Surrogate-model predictions for possibly hypothetical materials (not simulated directly).

With ML-HSE06, we obtain for the (100) surface of NaLi3Zn4F12 (Im-3) (from the bulk band edges) an ionization energy of 8.93 eV.
With ML-HSE06, we obtain for the trigonal HfW2O8 (0001) surface (P-3m1, No. 164) (from the bulk band edges) an ionization energy of 10.10 eV.
Calculations on the orthorhombic Ba5AlIr2O11 (010) surface (Pnma, No. 62) (from the bulk band edges) with ML-r2SCAN yield an ionization energy of 2.55 eV.
With ML-HSE06, we obtain for the (110) surface of narsarsukite (Na2TiSi4O11) (from the bulk band edges) an ionization energy of 7.88 eV.
With ML-r2SCAN, we obtain for the orthorhombic SrIn2GeO6 (111) surface (Cmmm, No. 65) (from the bulk band edges) an ionization energy of 6.07 eV.
Calculations on the (111) surface of TaAl2CdAu2O9 (Fddd) (from the bulk band edges) with ML-r2SCAN yield an ionization energy of 6.02 eV.
With ML-r²SCAN+rVV10, we obtain for the tetragonal Ag2MgSiTe4 (101) surface (I-42m, No. 121) (from the bulk band edges) an ionization energy of 5.40 eV.
With ML-HSE06, we obtain for the trigonal LaScTeO6 (0001) surface (P312, No. 149) (from the bulk band edges) an ionization energy of 6.01 eV.